Estimated by a model fitted to DFT

P4/mmm TiAl(110) on Cmc21 BaZnF4(010) | estimated r2SCAN+rVV10 (remark: this method failed a lab check: work of separation) | work of interfacial separation: 0.7 J/m^2
I41/amd BaCu2O2(100) on P63/mmc WSe2(0001) | estimated r2SCAN+rVV10 | work of interfacial separation: 0.6 J/m^2
P41212 MgAs4(100) on I-42m Cu2ZnGeSe4(001) | estimated r2SCAN+rVV10 | work of interfacial separation: 0.7 J/m^2
R-3c LaAlO3(0001) on P-3m1 MgO2H2(0001) | estimated r2SCAN+rVV10 | work of interfacial separation: 0.9 J/m^2
I4/mmm Mn3Ga(001) on P-6m2 GaSe(0001) | estimated r2SCAN+rVV10 (remark: this method failed a lab check: work of separation) | work of interfacial separation: 0.9 J/m^2
C2/m NbAs2(001) on Fm-3m CdF2(110) | estimated r2SCAN+rVV10 (remark: this method failed a lab check: work of separation) | work of interfacial separation: 2 J/m^2
Fm-3m ThGe(100) on I4/mmm Sr3Ti2O7(001) | estimated r2SCAN+rVV10 (remark: this method failed a lab check: work of separation) | work of interfacial separation: 1 J/m^2
I41/amd Mo2N(100) on C2/m Ni3Sn4(001) | estimated r2SCAN+rVV10 | work of interfacial separation: 2.4 J/m^2
P63/mmc TiSe(10-10) on P-4m2 CdZnTe2(100) [zincblende (110)] | estimated r2SCAN+rVV10 (remark: this method failed a lab check: work of separation) | work of interfacial separation: 0.4 J/m^2
R-3m Y2C(10-14) on Im-3m Nb(100) | estimated r2SCAN+rVV10 | work of interfacial separation: 2.5 J/m^2
Cmcm ScSi(001) on F-43m ZnTe(110) | estimated r2SCAN+rVV10 (remark: this method failed a lab check: work of separation) | work of interfacial separation: 0.8 J/m^2
Pm-3m MgAu(111) on Pm-3m CuAu3(100) | estimated r2SCAN+rVV10 | work of interfacial separation: 2.6 J/m^2
I4/mmm Pa(101) on P4/mmm SrNb4O6(001) | estimated r2SCAN+rVV10 | work of interfacial separation: 2.5 J/m^2
Ag(111) deposited on BeAl2O4(101) (olivine structure) | estimated r2SCAN+rVV10 (remark: this method failed a lab check: a work of adhesion's change between two substrates) | work of separation (WoS): 0.8 J/m^2
Pm-3m TlBr(100) on Cmc21 BaMgF4(010) | estimated r2SCAN+rVV10 | work of interfacial separation: 0.3 J/m^2
Fm-3m Al(110) on P-3m1 Ge2As2Te5(0001) | estimated r2SCAN+rVV10 (remark: this method failed a lab check: work of separation) | work of interfacial separation: 0.7 J/m^2
P-3m1 TiSe2(0001) on P63/mmc Ti2AlC(0001) | estimated r2SCAN+rVV10 | work of interfacial separation: 2.9 J/m^2
Im-3m Cr(110) on Fm-3m ZrB12(110) | estimated r2SCAN+rVV10 | work of interfacial separation: 5.3 J/m^2
P63/mmc AuSn(0001) on I41/a CaZnF4(112) | estimated r2SCAN+rVV10 (remark: this method failed a lab check: work of separation) | work of interfacial separation: 0.5 J/m^2
I4/mcm Co2B(110) on Pm-3m CuAu3(110) | estimated r2SCAN+rVV10 | work of interfacial separation: 3.2 J/m^2
Fm-3m Al(100) on P6/mmm YSi2(11-20) | estimated r2SCAN+rVV10 | work of interfacial separation: 1.5 J/m^2
P63/mmc Ti2InN(0001) on Pbca ZnAs(001) | estimated r2SCAN+rVV10 (remark: this method failed a lab check: work of separation) | work of interfacial separation: 3 J/m^2
I4/mmm TiAl3(112) on Pmmn RuB2(110) | estimated r2SCAN+rVV10 | work of interfacial separation: 3.7 J/m^2
Fd-3m C(110) on Cmcm NaAlF4(010) | estimated r2SCAN+rVV10 | work of interfacial separation: 0.3 J/m^2